Estimated by a model fitted to DFT

| compound | symmetry | system | functional | result |
|---|---|---|---|---|
| zinc-blende BAs | - | nearest-neighbor Fe_i–O_i pair | ML-HSE06 | binding energy Eb (Fe_i (q = 0) + O_i (q = 0) → (Fe_i-O_i) (q = 0), positive means attraction) 0.51 eV |
| monoclinic HfO2 | #14 | nearest-neighbor Al_Hf–O_Hf pair | estimated HSE06 | binding energy Eb (Al_Hf (q = 0) + O_Hf (q = +2) → (Al_Hf-O_Hf) (q = +2), positive means attraction) 1.04 eV |
| α-quartz SiO2 | P3221 | Hf on Si's site next to S on O's site | ML-HSE06 | binding energy Eb (Hf_Si (q = 0) + S_O (q = 0) → (Hf_Si-S_O) (q = 0), positive means attraction) 0.08 eV |
| GaN | - | nearest-neighbor Hf_Ga–In_Ga pair | estimated HSE06 | binding energy Eb (Hf_Ga (q = +1) + In_Ga (q = 0) → (Hf_Ga-In_Ga) (q = +1), positive means attraction) 0.02 eV |
| hafnon (HfSiO4) | - | nearest-neighbor Y_Hf–V_Hf pair | ML-HSE06 | binding energy Eb (Y_Hf (q = -1) + V_Hf (q = +1) → (Y_Hf-V_Hf) (q = 0), positive means attraction) 0.4 eV |
| 4H-SiC | - | nearest-neighbor Ti_Si–Mn_i pair | ML-HSE06 | binding energy Eb (Ti_Si (q = 0) + Mn_i (q = +1) → (Ti_Si-Mn_i) (q = +1), positive means attraction) 0.79 eV |
| CdTe | - | nearest-neighbor Br_Te–Ni_i pair | estimated HSE06 | binding energy Eb (neutral defects, positive means attraction) 0.18 eV |
| θ-Al2O3 | - | nearest-neighbor Y_Al–V_O pair | surrogate HSE06 | binding energy Eb (Y_Al (q = 0) + V_O (q = +2) → (Y_Al-V_O) (q = +2), positive means attraction) 0.77 eV |
| A-La2O3 | - | nearest-neighbor C_La–Ni_i pair | ML-HSE06 | binding energy Eb (C_La (q = +1) + Ni_i (q = +1) → (C_La-Ni_i) (q = +2), positive means attraction) 1.17 eV |
| diamond (C) | - | nearest-neighbor La_C–O_C pair | estimated HSE06 | binding energy Eb (La_C (q = -1) + O_C (q = -1) → (La_C-O_C) (q = -2), positive means attraction) 4.17 eV |
| ordered Hf0.5Zr0.5O2 | #7 | nearest-neighbor W_Hf–Mn_i pair, alloy with ordered site occupancy | ML-estimated HSE06 | binding energy Eb (neutral defects, positive means attraction) 0.74 eV |
| cubic Sc2O3 | Ia-3 | La on Sc's site next to interstitial N | estimated HSE06 | binding energy Eb (La_Sc (q = 0) + N_i (q = +3) → (La_Sc-N_i) (q = +3), positive means attraction) 0.44 eV |
| BN | F-43m | Y on B's site next to a vacancy of N | ML-estimated HSE06 | binding energy Eb (Y_B (q = 0) + V_N (q = +2) → (Y_B-V_N) (q = +2), positive means attraction) 3.25 eV |
| Si | - | nearest-neighbor Au_Si–Sn_Si pair | ML-estimated HSE06 | binding energy Eb (neutral defects, positive means attraction) 0.22 eV |
| zinc-blende Si0.5Ge0.5 | - | nearest-neighbor In_Si–Co_i pair, alloy with ordered site occupancy | ML-HSE06 | binding energy Eb (Fermi energy at the conduction band edge, positive means attraction) 0.33 eV |
| GaP | - | nearest-neighbor Fe_i–K_i pair | surrogate HSE06 | binding energy Eb (neutral defects, positive means attraction) 0.17 eV |
| monoclinic ZrO2 | - | nearest-neighbor B_Zr–Sc_Zr pair | surrogate HSE06 | binding energy Eb (neutral defects, positive means attraction) 1.06 eV |
| beta-Ga2O3 | #12 | nearest-neighbor Ca_Ga–Mg_Ga pair | ML-estimated HSE06 | binding energy Eb (Ca_Ga (q = -1) + Mg_Ga (q = -1) → (Ca_Ga-Mg_Ga) (q = -2), positive means attraction) -0.47 eV |
| rhombohedral LaAlO3 | R-3c | Nb on Al's site next to P on Al's site | ML-predicted HSE06 | binding energy Eb (Nb_Al (q = 0) + P_Al (q = +2) → (Nb_Al-P_Al) (q = +2), positive means attraction) 0.21 eV |
| AlN | - | nearest-neighbor B_Al–C_i pair | ML-predicted HSE06 | binding energy Eb (B_Al (q = 0) + C_i (q = 0) → (B_Al-C_i) (q = 0), positive means attraction) 1.86 eV |
| anatase (TiO2) | - | nearest-neighbor F_O–Ni_i pair | ML-predicted HSE06 | binding energy Eb (F_O (q = +1) + Ni_i (q = 0) → (F_O-Ni_i) (q = +1), positive means attraction) 0.07 eV |
| tungstenite (WS2) | #194 | nearest-neighbor Al_W–P_S pair | ML-estimated HSE06 | binding energy Eb (Al_W (q = -2) + P_S (q = -1) → (Al_W-P_S) (q = -3), positive means attraction) -0.86 eV |
| InGaZnO4 | #10 | nearest-neighbor Mg_Ga–O_In pair, alloy with ordered site occupancy | ML-predicted HSE06 | binding energy Eb (Fermi energy at the conduction band edge, positive means attraction) 0.12 eV |
| cubic In2O3 | - | nearest-neighbor As_O–O_i pair | surrogate HSE06 | binding energy Eb (As_O (q = +5) + O_i (q = 0) → (As_O-O_i) (q = +5), positive means attraction) 1.83 eV |
| ZnO | - | nearest-neighbor H_i–Zn_i pair | ML-HSE06 | binding energy Eb (H_i (q = +1) + Zn_i (q = +2) → (H_i-Zn_i) (q = +3), positive means attraction) -0.88 eV |
| sinoite (Si2N2O) | - | nearest-neighbor N_O–Sb_Si pair | ML-estimated HSE06 | binding energy Eb (N_O (q = 0) + Sb_Si (q = +1) → (N_O-Sb_Si) (q = +1), positive means attraction) 0.33 eV |